ML-r2SCAN+rVV10 predicts that glassy Sn0.8Na0.2Ox (remark: a learned potential made the glass) has a density of 5.99 g/cc.
ML-r2SCAN+rVV10 predicts that glassy Ge0.88Sc0.12Ox (remark: a learned potential made the glass) has a density of 3.78 g/cc.
ML-r2SCAN+rVV10 gives glassy Sb0.66Si0.19As0.15 (remark: a learned potential made the glass) a density of 5.37 g/cc.
ML-r2SCAN+rVV10 predicts that glassy Se0.39Ga0.34S0.27 (remark: a learned potential made the glass) has a density of 4.08 g/cc.
ML-r2SCAN+rVV10 gives amorphous Sb13Se47Te40 (remark: a learned potential made the glass) a density of 5.27 g/cc.
ML-r2SCAN gives melt-quenched amorphous Zr0.49Mg0.33Ti0.18 (remark: a learned potential made the glass) a density of 4.63 g/cc.
ML-r2SCAN gives melt-quenched amorphous Zr0.81Sr0.19 (remark: a learned potential made the glass) a density of 5.39 g/cc.
ML-r2SCAN+rVV10 predicts that glassy Hf0.48P0.43Mg0.09O2.12 (remark: a learned potential made the glass) has a density of 5.51 g/cc.
ML-r2SCAN gives melt-quenched amorphous Ni0.5W0.37B0.13 (remark: a learned potential made the glass) a density of 13.82 g/cc.
ML-r2SCAN+rVV10 predicts that amorphous Si56B33P11 oxynitride with 45% N (remark: a learned potential made the glass) has a density of 2.43 g/cc.
ML-r2SCAN gives amorphous Zr79S21 (remark: a learned potential made the glass) a density of 6.26 g/cc.
ML-r2SCAN+rVV10 predicts that glassy As0.35In0.29Te0.24Sb0.12 (remark: a learned potential made the glass) has a density of 5.89 g/cc.